# Learned estimates of DFT results (not calculations)

ML-r²SCAN gives amorphous La63Hf33Zr4 oxynitride with 42% N (remark: a learned potential made the glass) an ε_s of 25.9. ML-r²SCAN gives amorphous C66H34 at 2.717 g/cm³ (remark: a learned potential made the glass) an ε_s of 9.0. ML-r²SCAN predicts that glassy Ta₂O₅-Al₂O₃-ZrO₂-BaO (23.9 mol% ZrO₂, 15.4 mol% Al₂O₃ and 5.1 mol% BaO, balance Ta₂O₅) (remark: a learned potential made the glass) has an ε_s of 16.6. ML-r²SCAN predicts that glassy S₂₁Si₃₃Te₄₆ (remark: a learned potential made the glass) has an ε_s of 8.3. ML-r²SCAN predicts that glassy As₂₀Ge₂₈S₂₈Se₂₄ (remark: a learned potential made the glass) has an ε_s of 10.3. ML-r²SCAN gives glassy In₀.₉₆Zr₀.₀₄OxNy (N/(N+O) = 0.07) (remark: a learned potential made the glass) an ε_s of 17.1. ML-r²SCAN gives glassy In₂O₃-HfO₂ (47.1 mol% In₂O₃, balance HfO₂) (remark: a learned potential made the glass) an ε_s of 17.5. ML-r²SCAN gives glassy PbO-SiO₂ (33 mol% SiO₂, balance PbO) (remark: a learned potential made the glass) an ε_s of 15.8.